Estimated by a model fitted to DFT

When Fm3̄m Pd(110) on a P2₁/m TaS₃(102̄) substrate is calculated with ML-r2SCAN+rVV10, the interface separation energy is 1.6 J/m^2. We ran ML-r2SCAN+rVV10 on the interface between Ag(001) and C54-structured TiSi₂(111) (remark: this method has passed no lab check, and failed one on pairs that react) and found that its work of interfacial separation per unit area is 1.8 J/m^2. When P63/mmc Pt2B(10-10) on P-3m1 CaI2(0001) is calculated with ML-r2SCAN+rVV10 (remark: this method failed a lab check: work of separation), the interface separation energy is 0.3 J/m^2. We ran ML-r2SCAN+rVV10 on I4/mmm TaNi2(112) on Fd-3m YIr2(111) and found that its interface separation energy is 4.7 J/m^2. We ran ML-r2SCAN+rVV10 on P6̄m2 WC(101̄1) on a P6₃/mmc WB₂(101̄2) substrate and found that its interface separation energy is 4.7 J/m^2. When the interface between Zr(0001) and SrVO₃(110) is calculated with ML-r2SCAN+rVV10 (remark: this method has passed no lab check, and failed one on pairs that react), the work of interfacial separation per unit area is 3.1 J/m^2. We ran ML-r2SCAN+rVV10 on Cmce Ga(100) on a Pnnm InS(010) substrate (remark: this method failed a lab check: work of separation) and found that its interface separation energy is 0.9 J/m^2. When I4mm BaSrTi2O6(100) [perovskite (110)] on Pnma CaTiO3(001) is calculated with ML-r2SCAN+rVV10, the interface separation energy is 1.3 J/m^2.